Ca3LaAs4Rh4 (P-62m) | ML-r²SCAN | plasma frequency ωp 3.05 eV
CdAlAsSe(011̄1) surface (P3m1) | ML-r²SCAN+rVV10 | IP 5.66 eV